# Properties predicted by machine learning for known or invented materials (not simulated directly)

Sr4SbAsO in I4mm, substitutional F on the O site / ML-HSE (remark: further charges may be stable) / transition level above valence band (+1/0): 1.74 eV